Estimates for ideal, clean interfaces

Within ML-r2SCAN+rVV10, hexagonal TaSi₂(101̄1)/NaCl-type LiI(111) (remark: this method failed a lab check: work of separation) is found to have an interface separation energy of 0.5 J m⁻².
CsCl-type VTc(110)/monoclinic B₄C(010) was studied in ML-r2SCAN+rVV10 (remark: this method failed a lab check: work of separation), where its interface separation energy equals 4.59 J m⁻².
Within ML-r2SCAN+rVV10, I41/amd Sn(110) on I4/mmm Ba2ZrO4(001) (remark: this method failed a lab check: work of separation) is found to have an interface separation energy of 0.65 J m⁻².
I4/mmm Ba2HfS4(001) on Fd-3m Gd2Ti2O7(100) was studied in ML-r2SCAN+rVV10, where its interface separation energy equals 0.8 J m⁻².
Within ML-r2SCAN+rVV10, H-phase Ti₂AlN(0001)/scheelite-type CaZnF₄(001) (remark: this method failed a lab check: work of separation) is found to have an interface separation energy of 2.37 J m⁻².
Within ML-r2SCAN+rVV10, a film of Ce(111) on TiN(001) (rock salt type) (remark: this method has passed no lab check, and failed one on pairs that react) is found to have a work of interfacial separation per unit area of 2.2 J m⁻².
hexagonal YSi₂(101̄0)/cubic HoTl(110) was studied in ML-r2SCAN+rVV10, where its interface separation energy equals 1.86 J m⁻².
Within ML-r2SCAN+rVV10, hexagonal CrSb(0001)/trigonal CaMg₂N₂(0001) (remark: this method failed a lab check: work of separation) is found to have an interface separation energy of 1.6 J m⁻².
Within ML-r2SCAN+rVV10, Pm-3m ScAl3(100) on P42/mnm TaO2(100) is found to have an interface separation energy of 1.71 J m⁻².
I4/m Ta4N5(001) on I4/mcm Fe2B(001) was studied in ML-r2SCAN+rVV10, where its interface separation energy equals 3.21 J m⁻².
fcc Cu(111)/cubic CoO(100) was studied in ML-r2SCAN+rVV10 (remark: this method failed a lab check: work of separation), where its interface separation energy equals 1.32 J m⁻².
Within ML-r2SCAN+rVV10, chalcopyrite CuBS₂(110)/tetragonal AgGaSe₂(110) is found to have an interface separation energy of 0.35 J m⁻².
Within ML-r2SCAN+rVV10, Pnma SrSnO3(010) on Pnma Sb2Se3(100) is found to have an interface separation energy of 0.44 J m⁻².
CsCl-type TiRe(110)/cubic CoSi(111) was studied in ML-r2SCAN+rVV10, where its interface separation energy equals 4.9 J m⁻².
Cmce Bi2TeO6(010) on Cmcm InPO4(011) was studied in ML-r2SCAN+rVV10, where its interface separation energy equals 1.22 J m⁻².
orthorhombic CuSe₂(010)/cubic LiCl(100) was studied in ML-r2SCAN+rVV10 (remark: this method failed a lab check: work of separation), where its interface separation energy equals 0.22 J m⁻².
Within ML-r2SCAN+rVV10, scheelite-type CaZnF₄(101)/loellingite FeAs₂(001) is found to have an interface separation energy of 0.92 J m⁻².
hexagonal SrPd₅(0001)/trigonal Co₂AlSi₂(112̄0) was studied in ML-r2SCAN+rVV10, where its interface separation energy equals 3.73 J m⁻².
β-Co(111)/rhombohedral Ba₃As₂O₈(0001) was studied in ML-r2SCAN+rVV10 (remark: this method failed a lab check: work of separation), where its interface separation energy equals 0.41 J m⁻².
cubic LaTe(100)/HfO₂(010) (Pbca) was studied in ML-r2SCAN+rVV10 (remark: this method failed a lab check: work of separation), where its interface separation energy equals 1.34 J m⁻².
Within ML-r2SCAN+rVV10, cubic ZrB₁₂(111)/cubic LaRu₂(111) is found to have an interface separation energy of 4.53 J m⁻².
Within ML-r2SCAN+rVV10, tetragonal Pt₂Si(100)/hexagonal Ru(0001) is found to have an interface separation energy of 4.06 J m⁻².
cubic RuAl(110)/hexagonal TiB₂(101̄1) was studied in ML-r2SCAN+rVV10, where its interface separation energy equals 4.66 J m⁻².
Fm-3m Cu(110) on Pm-3m ScAl3(110) was studied in ML-r2SCAN+rVV10, where its interface separation energy equals 3.04 J m⁻².